Values estimated by a neural network for possibly hypothetical materials.

Task: estimate the ML-r2SCAN result for YMnAlSi2 (P-3m1).
Answer: predicted electronic band gap 0.0 eV

Q: What does ML-HSE06 + spin-orbit coupling give for the InGaP (93.75% In)/In0.6875Ga0.3125As0.1875P0.8125 heterojunction on MgS0.5Se0.5(110) (remark: this method failed a lab check)?
A: The barrier height for electrons going from the first layer to the second layer is 0.0 eV.

Task: estimate the ML-r2SCAN result for the (10-1) surface of LiAl4W3Re4O27 (P21).
Answer: γ_surf 1.2 J/m^2

Q: What does ML-r²SCAN+rVV10 with HSE06 band edges give for I-42d CdSnAs2(100) on top of R-3m NaHoS2(0001), coincidence cell 3 (remark: 4f levels left out)?
A: The barrier height for holes going from the film to the substrate is 0.5 eV.